SrMn2Nb2O8 (space group I41cd)
functional: ML-r²SCAN+U and HSE06
largest energy harvesting figure of merit e31,f²/ε: 3.5 GPa

BiRhSe (space group P2_13), (1 0 0) surface plane, from the bulk band edges
functional: ML-DFT (r2SCAN)
electron affinity: 4.4 eV